Machine-learning estimates, not calculations

compound & case & functional & result \\
\hline
monoclinic HfO2 & single La atom replacing Hf next to substitutional Br on the O site & ML-HSE06 & energy released by the reaction Br_O(+1) + La_Hf(-1) → Br_O–La_Hf(0) 0.67 eV \\
4H-SiC & N_C-Cu_i pair & surrogate HSE06 & binding energy (positive if they attract) (N_C(+1) + Cu_i(-1) → N_C–Cu_i(0)) 1.1 eV \\